Estimated by a model fitted to DFT

{"formula": "Pnma SrHfO3(010) on P4/nmm PbBrF(001)", "xc": "surrogate r²SCAN+rVV10", "separation work [J/m²]": 0.54}
{"formula": "Fm-3m LaMg3(111) on I4/mmm SrGa4(112)", "xc": "surrogate r²SCAN+rVV10", "separation work [J/m²]": 1.75}
{"formula": "cubic Pb(111) on top of tetragonal Ti2N(110)", "xc": "surrogate r²SCAN+rVV10", "separation work [J/m²]": 2.72}
{"formula": "R-3m RbLaO2(10-14) on Fm-3m CaF2(110)", "xc": "surrogate r²SCAN+rVV10", "separation work [J/m²]": 0.88}
{"formula": "hexagonal BaNiO3(11-20) on top of rhombohedral AlF3(01-12)", "xc": "surrogate r²SCAN+rVV10", "separation work [J/m²]": 2.11}
{"formula": "hexagonal CoSn(20-21) on top of cubic V3Sn(100)", "xc": "surrogate r²SCAN+rVV10", "separation work [J/m²]": 3.19}
{"formula": "orthorhombic CaAg(010) on top of cubic NdPdBi(110)", "xc": "surrogate r²SCAN+rVV10", "remark": "this method failed a lab check: work of separation", "separation work [J/m²]": 1.37}
{"formula": "P4/mmm CoPt(001) on I-42d CuGaTe2(103)", "xc": "surrogate r²SCAN+rVV10", "remark": "this method failed a lab check: work of separation", "separation work [J/m²]": 2.59}
{"formula": "P21/m Ta2Se3(10-1) on I-42d CuAlSe2(110)", "xc": "surrogate r²SCAN+rVV10", "remark": "this method failed a lab check: work of separation", "separation work [J/m²]": 0.28}
{"formula": "cubic Rb2S(111) on top of cubic Si(100)", "xc": "surrogate r²SCAN+rVV10", "separation work [J/m²]": 0.63}
{"formula": "P63/mmc Mg(0001) on Fm-3m NaI(110)", "xc": "surrogate r²SCAN+rVV10", "remark": "this method failed a lab check: work of separation", "separation work [J/m²]": 0.23}
{"formula": "P63/mmc Os(0001) on R-3m NaLuS2(10-14)", "xc": "surrogate r²SCAN+rVV10", "remark": "this method failed a lab check: work of separation", "separation work [J/m²]": 1.32}